Estimates, from a fitted model

compound | ML-estimated Debye temperature [K]
W-Co compound W0.93Co0.07 | 370
Be3Sb1.99S0.01 (P-3m1) | 322
Pr-Ir-Al compound PrIrAl5 | 408
TiAsPd2 | 220
Nb3BS6 | 368
PdAl2S4 | 307
Hf-Cu-Ag compound HfCu4.01Ag0.99 | 300
vanadium mercury oxide V4Hg2O | 279
NiB4Rh3 | 512
nickel tin nitride Ni3SnN (Pm-3m) | 287
BIr | 310
Ce-Y compound Ce13Y2 | 136
strontium tantalum copper oxide SrTa4Cu3O12 | 445
Nd-Sn-Ga compound NdSnGa3 | 241
Zn0.94Ga0.06 | 328
Hf-Ta compound Hf0.07Ta0.93 | 256
N5H11 | 356
Cd-Ru compound Cd3Ru | 238
gadolinium nickel phosphide GdNi4P12 | 516
Cu2.76Ag0.24SbSe4 (I-42m) | 231
neodymium hafnium antimonide Nd3HfSb5 | 232
Y-Cu-Zn compound Y4CuZn (F-43m) | 244
TiIr2W2 (Cc) | 333
TiIn3 | 279
Nd4Se3S (P63mc) | 235
Mg-Ni-Ga compound Mg3Ni2Ga7 | 341
promethium rhodium oxide Pm1.8Rh0.2O3 | 401
ytterbium zinc germanide Yb2Zn3Ge6 | 257
Nb-Pd compound Nb3Pd | 315
cadmium manganese oxide CdMn2O4 | 429
Ba0.14K0.86SbO3 | 415
SrGe2P2 | 345